Estimated by a model fitted to DFT

3C-SiC in F-43m, Be_Si-Sc_Si complex / surrogate HSE06 / pair binding energy at total charge -3: -0.84 eV
alpha-Al2O3 in R-3c, N_O substitution beside a Fe_Al substitution / ML-HSE06 / energy lowering upon pairing, Fe_Al(0) + N_O(-1) → Fe_Al–N_O(-1): 0.48 eV
monoclinic ZrO2, Ni on Zr's site next to a vacancy of O / surrogate HSE06 / binding energy (positive if they attract) (Ni_Zr(-2) + v_O(-1) → Ni_Zr–v_O(-3)): 0.86 eV
monoclinic HfO2 in P21/c, Sc on Hf's site next to interstitial N / estimated HSE06 / energy released by the reaction Sc_Hf(-1) + N_i(+1) → Sc_Hf–N_i(0): 0.62 eV
wurtzite AlN, Be on the Al site next to interstitial C / surrogate HSE06 / binding energy (positive if they attract) (Be_Al(-1) + C_i(+1) → Be_Al–C_i(0)): 1.93 eV
bixbyite In2O3 in Ia-3, K_i interstitial beside substitutional Mo on the In sublattice / ML-HSE06 / binding energy (positive if they attract) (Mo_In(+3) + K_i(+1) → Mo_In–K_i(+4)): -0.99 eV
wurtzite GaN, Be interstitial and a single S atom replacing N side by side / estimated HSE06 / binding energy (positive if they attract) (Fermi level at mid-gap): -1.13 eV
HfZrO4 in Pc, Y_Hf-O_i pair, an ordered alloy / ML-predicted HSE06 / energy gain upon Y_Hf(0) + O_i(+2) → Y_Hf–O_i(+2): 0.67 eV